Task: estimate the ML-DD-RSH-CAM result for a vacant F site in tetragonal Cs$_5$Pm$_4$Si$_4$O$_{16}$F in I-4 (remark: further charges may be stable; 4f levels left out).
Answer: (0/-) charge transition level above the VBM 6.98 eV